Surrogate-model predictions

{"compound": "Fddd TiGe2(111) on P4/mbm Mo3B2(100)", "method": "estimated r2SCAN+rVV10", "interfacial work of separation [J m⁻²]": 3.9}
{"compound": "P63/mmc Ta2AlC(0001) on R-3m CaUO4(01-12)", "method": "estimated r2SCAN+rVV10", "remark": "this method failed a lab check: work of separation", "interfacial work of separation [J m⁻²]": 3.2}